Estimates, from a fitted model

# ML-estimated melting temperature T_m [K]; ML-estimated formation enthalpy [eV/atom]; ML-estimated bulk modulus [GPa]; ML-estimated thermal conductivity k [W/(m K)]; ML-estimated shear modulus [GPa]
silver metaborate, 1000 -1.70 65 2.89 19
Ag3BSe3, 830 -0.13 32 0.378 9
Ga2GeSe, 960 -0.37 64 5.3 32
Na3GdCl6, 870 -2.31 24 1.21 11
Rb3CCl6, 570 -1.59 13 0.52 5.2
TlNdGa4Se8, 1200 -0.98 37 0.57 20
K6ZnTe4 [P63mc], 1100 -1.13 17 0.91 8
I2O7, 460 -0.14 28 5.6 24
ordered AlBr1.5Cl1.5, 360 -1.60 9 1.39 4.2
CeB2, 2500 -0.70 140 31.8 110